Machine-learning estimates for materials that may not exist

non-crystalline Si24.5Sc6.1Ti5Al2.7O40.7N21 by ML-r2SCAN meta-GGA (remark: a learned potential made the glass) → energy of formation per atom -2.36 eV/atom